Surrogate-model predictions

According to surrogate r2SCAN, W on the Ga site paired with a Ga vacancy in charge state 0 in Ga2O3 (C2/m) (β-phase) has a migration barrier of 3.08 eV.
At the ML-HSE06 level, Pd on Si's site next to Sn on Si's site in 4H-SiC (remark: shallow levels aren't counted) shows a -1/-2 level relative to the VBM of 2.41 eV.